BaSr3In2Ta2O12 (C2/m, #12) by ML-r2SCAN → static ε_r 28.4
amorphous As24Ga16S30Te30 by ML-HSE06 (remark: a learned potential made the glass) → predicted band gap E_g excluding band-tail states 1.67 eV